ML estimates for possibly hypothetical materials (not calculations):

* face-centered cubic Al(110)/rhombohedral Ba<sub>3</sub>W<sub>2</sub>O<sub>9</sub>(01-12): ML-r2SCAN+rVV10 (remark: this method failed a lab check) work of separation 0.74 J/m²
* amorphous Sb89La11 oxide: ML-DFT (r2SCAN) (remark: a learned potential made the glass) predicted gap with tail states 2.48 eV
* AgRhIrB<sub>2</sub> (I-4m2), neutral Rh vacancy (V<sub>Rh</sub>), Rh-rich: ML-DFT (r2SCAN) formation energy 2.63 eV
* Cs<sub>4</sub>U(SCN)<sub>8</sub> (001) (P4/n), from the bulk band edges: ML-hybrid DFT (HSE06) ionization energy 6.13 eV
* Fd-3m Si(100) on R3m InSe(0001): ML-r2SCAN+rVV10 with HSE06 band edges valence offset (film less substrate) 0.11 eV
* Pb(111) on top of cubic perovskite-type KTaO<sub>3</sub>(110): ML-r2SCAN+rVV10 (remark: this method failed a lab check) work of separation 0.39 J/m²
* CoIrBi6 (C2/m), neutral Ir vacancy, Ir-rich: ML-r2SCAN+rVV10 formation energy 1.44 eV
* P<sub>4</sub>O<sub>7</sub>S (P-1): ML-r2SCAN+rVV10 predicted band gap 4.33 eV
* Rh(111) on W2C(101) (ζ-Fe2N structure): ML-r2SCAN+rVV10 (remark: this method failed a lab check) work of separation 4.65 J/m²
* YMg2CuAu4 (Cm): ML-DFT (r2SCAN) plasma frequency 5.06 eV
* LaIn11N12 (Pmc21), (010) surface: ML-r2SCAN+rVV10 ionization energy 5.00 eV
* In<sub>2</sub>SiF<sub>6</sub> (P-3m1): ML-hybrid DFT (HSE06) predicted band gap 4.47 eV
* Ag(111) on top of M′-fergusonite-type YTaO<sub>4</sub>(−111): ML-r2SCAN+rVV10 with HSE06 band edges electron barrier 1.72 eV
* MgGeTeO<sub>6</sub> (P-31c): ML-r2SCANh (remark: without LO-TO splitting) highest zone-center phonon 753 cm⁻¹
* amorphous B0.8Ba0.2O1.02N0.25 on In2AsP: ML-r2SCAN with hybrid band edges (remark: a learned potential made the glass; this method failed a lab check) electron barrier 3.97 eV
* amorphous Sb71Ti11Sr11Ta7 oxynitride with 23% N: ML-DFT (r2SCAN) (remark: a learned potential made the glass) formation energy -1.73 eV/atom